Properties predicted by machine learning for materials that may not exist (not first-principles results).

When the La2O2Te(101) [I4/mmm]/MnF2(100) [P4_2/mnm] interface is calculated with ML-r2SCAN+rVV10 with HSE06 band edges, the hole barrier from La2O2Te into MnF2 is 2.8 eV. We ran ML-r2SCAN+rVV10 on CsK2NaMgSbAs (P21) and found that its m_h is 1.6 m_e. We ran ML-r2SCAN with HSE06 band edges on Se on Sb's site in Hf2Pd2AlSb (I-42d) (in the growth that favours it most) (remark: further charges may be stable) and found that its formation energy for E_F in the middle of the band gap is 1.7 eV. We ran ML-r2SCANh on monoclinic ZrTi4Sn3O16 (Pc) and found that its total (electronic + ionic) dielectric constant is 33. When BaSnF6(10-10) [R-3]/AlN(10-10) [P6_3mc] is calculated with ML-r2SCAN+rVV10 (remark: this method failed a lab check), the separation work is 1.7 J/m2. When orthorhombic Gd3ScTa4O16 (Pna2_1) is calculated with ML-DFT (r2SCAN), the CBM effective mass is 3 m_e. We ran ML-r2SCAN with HSE06's shift on scandium aluminum oxide glass (Al/(Sc+Al) = 0.25) (remark: a learned potential made the glass; this method failed a lab check) and found that its estimated Tauc band gap is 5.6 eV. When amorphous Sb29As9Ge14Se48 is calculated with an ML model of a learned potential, the mass per unit volume is 5.0 g/cc. When Ge–Te–S glass (13 at.% Ge, 23 at.% Te and 64 at.% S) is calculated with ML-DFT (r2SCAN) (remark: a learned potential made the glass), the static relative permittivity is 10. We ran ML-r2SCAN+rVV10 on Ba2SrTeO6 (P-1) and found that its formation energy per atom is -2.6 eV per atom. We ran ML-DFT (r2SCAN) on hexagonal La3Al (P6_3/mmc) and found that its estimated electronic band gap is 0.0 eV. We ran ML-DFT (r2SCAN) on Si-Al-Zr-O-N glass (cation ratio Si:Al:Zr = 80:16:4, N/(N+O) = 0.85) (remark: a learned potential made the glass) and found that its static relative permittivity is 9.